Machine-learning estimates, not calculations

Within ML-estimated HSE06 hybrid DFT, a silicon interstitial neighboring vanadium at an interstitial site in c-silicon is found to have a binding energy Eb (Si_i^{1-} + vanadium_i^{0} → (Si_i-vanadium_i)^{1-}, positive means attraction) of 2.45 eV.

Within surrogate HSE06, Sn at a Hf site beside C substituting for Hf in monoclinic HfO2 is found to have a binding energy (positive if they attract) (C_Hf(-2) + Sn_Hf(-2) → C_Hf–Sn_Hf(-4)) of 0.49 eV.

A Ni_i interstitial beside a Co atom at an interstitial site in wurtzite GaN in P63mc was studied in surrogate HSE06, where its binding energy (positive if they attract) (Co_i(+1) + Ni_i(0) → Co_i–Ni_i(+1)) equals 0.32 eV.

Within ML-HSE06, Te at a site normally held by As in the first coordination shell of C occupying one Ga site in In0.5Ga0.5As, with In and Ga in alternate (001) planes (the real alloy is mostly random) is found to have a Fermi-level-dependent binding energy at the conduction band's bottom of -0.01 eV.

The B_Ga-Na_i pair in zinc-blende GaAs was studied in surrogate HSE06, where its energy gain upon B_Ga(0) + Na_i(+1) → B_Ga–Na_i(+1) equals -0.09 eV.

O at an interstitial site with substitutional Re on the Si site as its nearest neighbour in quartz (SiO2) in P3221 was studied in ML-HSE06, where its binding energy (positive if they attract) (Re_Si(+2) + O_i(+1) → Re_Si–O_i(+3)) equals 0.69 eV.

Within ML-predicted HSE06, the Cl_O-Co_i pair in α-Al2O3 is found to have an association energy for Cl_O(+1) + Co_i(-1) + e⁻ → Cl_O–Co_i(-1) of 1.35 eV.

A missing B atom next to a Li interstitial in cubic BN was studied in estimated HSE06, where its complex binding energy, v_B(-2) + Li_i(+1) → v_B–Li_i(-1) equals 4.63 eV.

Within ML-estimated HSE06, a single W atom replacing Ti paired with interstitial C at nearest-neighbour distance in anatase TiO2 in I41/amd is found to have a binding energy (positive if they attract) (W_Ti(+2) + C_i(+2) → W_Ti–C_i(+4)) of 0 eV.

Within ML-HSE06, a complex of Cd in place of one Ge atom and S replacing a Ge atom in germanium is found to have a fixed-charge binding energy for Cd_Ge(-2) + S_Ge(+2) → Cd_Ge–S_Ge(0) of 1.9 eV.

A complex of a S atom occupying an O site and substitutional Ta on the Y sublattice in bixbyite Y2O3 was studied in ML-predicted HSE06, where its complex binding energy, S_O(+4) + Ta_Y(+2) → S_O–Ta_Y(+6) equals -1.45 eV.

The 1NN complex of the Cl_N substitutional defect with an interstitial Li atom in wurtzite AlN in P63mc was studied in surrogate HSE06, where its charge-neutral pair binding energy equals 1.05 eV.

The Ca_Zr-P_O complex in monoclinic ZrO2 in P21/c was studied in estimated HSE06, where its defect-pair binding energy for Ca_Zr(-2) + P_O(+1) → Ca_Zr–P_O(-1) equals 0.9 eV.

Iron replacing a gallium atom paired with a Fe_i interstitial in β-Ga2O3 was studied in ML-HSE06, where its complex binding energy for total charge +1 equals 0.26 eV.

Within ML-estimated HSE06, In on the Si sublattice next to C substituting for O in orthorhombic Si2N2O is found to have an energy released by the reaction C_O(0) + In_Si(0) → C_O–In_Si(0) of 1.61 eV.

Si at a site normally held by Zr with one Ca atom in place of a host Hf atom as its nearest neighbour in HfZrO4 in Pc (an ordered alloy) was studied in ML-estimated HSE06, where its binding energy associated with Ca_Hf(0) + Si_Zr(0) → Ca_Hf–Si_Zr(0) equals 1.24 eV.

A vacancy left by a missing C atom as a nearest neighbour of a single N interstitial in C in Fd-3m was studied in surrogate HSE06, where its association energy for v_C(0) + N_i(+1) → v_C–N_i(+1) equals 6.43 eV.

In on La's site next to Si on Al's site in rhombohedral LaAlO3 was studied in ML-estimated HSE06, where its association energy for In_La(0) + Si_Al(+1) → In_La–Si_Al(+1) equals 0.1 eV.

Within ML-predicted HSE06, N occupying one O site as a nearest neighbour of Si on the O sublattice in rutile SnO2 is found to have a pair binding energy at total charge +5 of 2.95 eV.

The C_Si-Cd_Si complex in β-Si3N4 was studied in surrogate HSE06, where its binding energy (attraction positive) for C_Si(0) + Cd_Si(-2) → C_Si–Cd_Si(-2) equals 0.75 eV.

Within surrogate HSE06, one Cl atom in an interstitial position and Na substituting for Zn side by side in zinc-blende ZnTe is found to have a binding energy, neutral complex from neutral partners of 1.3 eV.

The Fe_Ti-N_O pair in tetragonal SrTiO3 was studied in ML-predicted HSE06, where its fixed-charge binding energy (q = +3) equals 0.65 eV.

Aluminum in place of one indium atom paired with a Te_O substitution in c-In2O3 was studied in ML-predicted HSE06, where its binding energy (positive if they attract) (Fermi level at the host's own trapped hole's level) equals 0.97 eV.

Within ML-HSE06, a complex of Cu at an In site and a vacancy on the In site in zinc-blende InP is found to have a complex binding energy for total charge -1 of 0.79 eV.